Machine-learning estimates, not calculations

formula & theory & remark & work of separation [J m⁻²] \\
\hline
LaMg3(110) on hexagonal Co(0001) & ML-r2SCAN+rVV10 & - & 3 \\
HfW2(100) on AgCoO2(10-10) & ML-r2SCAN+rVV10 & this method failed a lab check: work of separation & 3.12 \\
Pnma SrNbO3(010) on P-43m Cu3TaTe4(100) & ML-r2SCAN+rVV10 & this method failed a lab check: work of separation & 1.32 \\
MgAg(111) on Zr2Ni(101) & ML-r2SCAN+rVV10 & - & 2.57 \\
Ir3Si4(100) on WN(10-10) & ML-r2SCAN+rVV10 & - & 1.94 \\
TaSb2(001) on MgPd(110) & ML-r2SCAN+rVV10 & - & 2.39 \\
HoHg(100) on orthorhombic BaTiO3(100) & ML-r2SCAN+rVV10 & this method failed a lab check: work of separation & 2.77 \\
In(001) on Cu2ZnGeTe4(100) & ML-r2SCAN+rVV10 & this method failed a lab check: work of separation & 0.9 \\
ScSe(100) on NbTe2(20-1) & ML-r2SCAN+rVV10 & - & 0.77 \\
HfH2(101) on CuAl2(211) & ML-r2SCAN+rVV10 & - & 2.18 \\
PrB6(111) on Ba3Nb2O8(0001) & ML-r2SCAN+rVV10 & this method failed a lab check: work of separation & 0.77 \\
Ti2AlC(0001) on LaPt2(111) & ML-r2SCAN+rVV10 & - & 3.31 \\
ZrN(100) on cubic GaN(110) & ML-r2SCAN+rVV10 & this method failed a lab check: work of separation & 1.63 \\
Fm-3m Pt(100) on I4/mmm TiGa3(112) & ML-r2SCAN+rVV10 & - & 4.48 \\
CoAl(110) on ScPd3(110) & ML-r2SCAN+rVV10 & - & 3.94 \\
CrB4(101) on SrHg(100) & ML-r2SCAN+rVV10 & - & 2.49 \\
Fm-3m Pt(100) on Pmmn Cu3Sn(001) & ML-r2SCAN+rVV10 & - & 3.77 \\
NiSi(111) on Zr2N2S(0001) & ML-r2SCAN+rVV10 & this method failed a lab check: work of separation & 2.14 \\
B-terminated MoB2(0001)–Cr(110) interface & ML-r2SCAN+rVV10 & this method has passed no lab check, and failed one on pairs that react & 4.84 \\
MgCu2(110) on ZnCN2(110) & ML-r2SCAN+rVV10 & this method failed a lab check: work of separation & 1.08 \\
In(101) on Pd5B2(100) & ML-r2SCAN+rVV10 & - & 2.8 \\
HfW2(100) on ZnTiO3(10-14) & ML-r2SCAN+rVV10 & this method failed a lab check: work of separation & 2.84 \\
Pb3O4(110) on CaSO4(001) & ML-r2SCAN+rVV10 & - & 0.29 \\
WO3(001)–Re(0001) interface & ML-r2SCAN+rVV10 & this method failed a lab check: a work of adhesion's change between two substrates & 1.13 \\
RuAl(100) on NdSe(100) & ML-r2SCAN+rVV10 & - & 3.46 \\
Na2PtO2(001) on rhombohedral MoS2(0001) & ML-r2SCAN+rVV10 & - & 0.5 \\
tetragonal ZrO2(100) on B(11-20) & ML-r2SCAN+rVV10 & - & 2.02 \\
ScNi2(111) on Li2Se(111) & ML-r2SCAN+rVV10 & this method failed a lab check: work of separation & 1.11 \\
SrCN2(01-12) on GeSe(100) & ML-r2SCAN+rVV10 & - & 0.42 \\
polar orthorhombic hafnia-structured ZrO2(100)–Ba(110) interface & ML-r2SCAN+rVV10 & this method failed a lab check: a work of adhesion's change between two substrates & 1.4 \\
Nb3B4(001) on KNdS2(0001) & ML-r2SCAN+rVV10 & this method failed a lab check: work of separation & 0.44 \\
Ni3Ge(111) on cubic C(111) & ML-r2SCAN+rVV10 & this method failed a lab check: work of separation & 5.53 \\